Neural-network predictions for real and hypothetical materials (not simulated directly)

With ML-DFT-r2SCAN, we obtain for Cr1 In3 Re4 (space group P4/mmm) a shear modulus G of 78 GPa.
With ML-r2SCAN+D4, we obtain for Ag3SbS3 (space group P21/c) a shear modulus G of 10.2 GPa.